A fitted model's guesses for materials that may not exist (not simulated directly):

Within ML-r2SCAN+rVV10 with HSE06 band edges, the Ir(111)–1L-WSSe (S side down) interface (remark: this method failed a lab check) is found to have an electron injection barrier of 0.8 eV. Within ML-HSE06, Y2Fe3Si4 [Ibam] is found to have an estimated band gap Eg of 0.0 eV. Sr6Y4Co6Sb6Pd9 [C2/m] was studied in ML-r2SCAN, where its bulk modulus B equals 76 GPa. Within ML-PBEsol, Ti3Co2Ga3 [P6_3/mcm] is found to have a bulk modulus B of 154 GPa. Fe10SbAs3O22 [Cc] was studied in ML-HSE06, where its estimated band gap Eg equals 2.3 eV. NiP on Ge(111) was studied in ML-r2SCAN with HSE06 band edges (remark: this method failed a lab check), where its electron injection barrier equals 0.6 eV. Pm-3m LaMg(110) on F-43m BeSe(110) was studied in ML-r2SCAN+rVV10 (remark: this method failed a lab check), where its interface separation energy equals 1.3 J/m^2. Ra2LuPaO6 [Fm-3m] was studied in ML-PBE0, where its clamped-ion dielectric permittivity ε(∞) equals 3.9. The (01-12) facet of SrCa2Fe9 [R-3m] was studied in ML-r2SCAN, where its WF equals 3.0 eV. The (10-11) facet of Lu16Bi15AuO48 [R3] (from the bulk band edges) was studied in ML-r2SCAN, where its E_vac − E_VBM equals 5.5 eV. Within ML-HSE06 on a learned potential's paths, interstitial B diffusion in B2WO6 [P2_1/c] (ion charge: 3, path: the easiest) is found to have an E_mig of 1.2 eV. Bi(0001) on V-ended V2AlC(0001) (211 MAX structure) was studied in ML-r2SCAN+rVV10 (remark: this method failed a lab check), where its work of interfacial separation per unit area equals 1.8 J/m^2.